Machine-learning estimates, not calculations

- HfO2 (Pca21), F on O's site next to interstitial Co: surrogate HSE06 E$_{bind}$ (positive means attraction) for (F$_{\mathrm{O}}$–Co$_{\mathrm{i}}$)$^{4+}$ formed from F$_{\mathrm{O}}^{1+}$ + Co$_{\mathrm{i}}^{3+}$ -0.52 eV